Estimated by a model fitted to DFT

- monoclinic HfO₂, Lu–Be complex (Lu_Hf–Beᵢ): ML-predicted HSE06 (remark: shallow levels aren't counted) transition level ε(+1/-1) measured from the VBM 4.59 eV
- C in Fd-3m, Ge on C's site next to Mo on C's site: surrogate HSE06 (remark: shallow levels aren't counted) transition level ε(+1/0) measured from the VBM 3.22 eV
- α-Al₂O₃ in R-3c, Be–La complex (Be_Al–La_Al): ML-estimated HSE06 (remark: shallow levels aren't counted) transition level ε(+2/+1) measured from the VBM 0.51 eV
- hexagonal GaN, P–Li complex (P_Ga–Liᵢ): ML-HSE06 (remark: shallow levels aren't counted) transition level ε(+3/+1) measured from the VBM 2.27 eV
- monoclinic ZrO2 in P21/c, Mo on Zr's site next to Sr on Zr's site: estimated HSE06 (remark: shallow levels aren't counted) transition level ε(+2/0) measured from the VBM 0.86 eV
- β-Si3N4 in P63/m, Y on Si's site next to a vacancy of Si: ML-HSE06 (remark: shallow levels aren't counted) acceptor ionization energy (0/-1) 1.35 eV
- BN in F-43m, Fe on B's site next to interstitial Cu: ML-estimated HSE06 (remark: shallow levels aren't counted) transition level ε(-1/-2) measured from the VBM 5.52 eV
- zircon-type HfSiO₄, Be–Si complex (Be_Hf–Si_Hf): ML-HSE06 (remark: shallow levels aren't counted) acceptor ionization energy (0/-1) 1.49 eV